Estimated by a model fitted to DFT

BAs (space group F-43m), Pt migration by the interstitial mechanism, zinc-blende, charge +2 by ML-predicted r2SCAN -> diffusion barrier 1.75 eV
Al2O3, +3 state of Br_O with a neighbouring V_O, corundum by ML-predicted r2SCAN -> migration barrier 2.36 eV
CdTe, +1 state of interstitially diffusing Ti, zinc-blende by estimated r2SCAN -> migration enthalpy 1.05 eV
YOF (space group R-3m), Pt_i in the +2 charge state, rhombohedral by estimated r2SCAN -> migration barrier 2.2 eV